Within ML-r²SCAN+rVV10, SbCl5 [C2/m] is found to have a Poisson ratio of 0.267.